Machine-learning estimates, not calculations

SiGe, ordered as zinc blende (the real alloy is random), K_i-O_i pair
functional: ML-predicted HSE06
binding energy for all-neutral constituents: 0.35 eV

4H-SiC, complex of an In_Si substitution and titanium in place of one silicon atom
functional: ML-HSE06
binding energy of the pair in charge state 0: 0.04 eV

alpha-Al2O3, substitutional Re on the Al sublattice next to Sb replacing an Al atom
functional: estimated HSE06
remark: shallow levels aren't counted
+1/0 charge-state transition energy above the VBM: 4.62 eV

2H-WSe2, one Li atom in place of a host W atom directly beside substitutional Ta on the W site
functional: estimated HSE06
binding energy (positive if they attract) (Li_W(+1) + Ta_W(-1) → Li_W–Ta_W(0)): 0.76 eV

alpha-quartz GeO2 [P3121], Y substituting for Ge paired with C at an interstitial site at nearest-neighbour distance
functional: ML-predicted HSE06
binding energy of the pair in charge state +1: 2.44 eV

monoclinic HfO2, nearest-neighbour pair of an extra Ni atom between lattice sites and an interstitial O atom
functional: ML-estimated HSE06
remark: shallow levels aren't counted
-1/-2 thermodynamic level (from VBM): 3.76 eV

α-quartz SiO2, nearest-neighbor pair of a missing O atom and Be in place of one Si atom
functional: ML-HSE06
fixed-charge binding energy for Be_Si(0) + v_O(0) → Be_Si–v_O(0): 5.35 eV

zinc-blende ZnS, silicon substituting for sulfur beside a N_S substitution
functional: ML-HSE06
remark: shallow levels aren't counted
E(+2/+1) − E_VBM: 0.04 eV

wurtzite BeO [P63mc], Ni interstitial beside Mg at a Be site
functional: ML-HSE06
binding energy of the pair in charge state 0: 0.46 eV

beta-Ga2O3 [C2/m], Ga_i interstitial beside a Ge atom occupying a Ga site
functional: ML-predicted HSE06
remark: shallow levels aren't counted
(+2/0) level measured from the valence band maximum: 4 eV

hexagonal La2O3, single C atom replacing La and P at a site normally held by O on neighbouring sites
functional: ML-HSE06
stabilization energy of the pair in C_La(-1) + P_O(-1) → C_La–P_O(-2): 2.27 eV

ZrSiO4 [I41/amd], vacancy-mediated As diffusion, zircon-type, on O's site, paired with a vacancy of O, charge -1
functional: surrogate HSE06
hopping barrier for long-range diffusion: 3.96 eV